tetragonal CGe₇Nb₂₂ (space group P4₂/n) by ML-r2SCAN → elastic stiffness constant C12 141 GPa
orthorhombic Pa₂SrTi₂ (space group Cmc2₁) by ML-r²SCAN+rVV10 → total solar absorptance of an opaque surface 36.9 %